# A fitted model's guesses (not simulated directly)

formula & theory & remark & dens. [g/cc] \\
\hline
amorphous 72.5HfO$_{2}$–9.9La$_{2}$O$_{3}$–17.6ZrO$_{2}$ (mol%) & ML-r2SCAN+rVV10 & a learned potential made the glass & 8.2 \\
amorphous Fe$_{54}$P$_{32}$Nb$_{10}$Si$_{4}$ & ML-r2SCAN meta-GGA & a learned potential made the glass & 6.7 \\
amorphous Si95Sr5 oxynitride with 24% N & ML-r2SCAN+rVV10 & a learned potential made the glass & 2.6 \\
amorphous Fe61Al39 oxide & ML-r2SCAN+rVV10 & a learned potential made the glass & 4.4 \\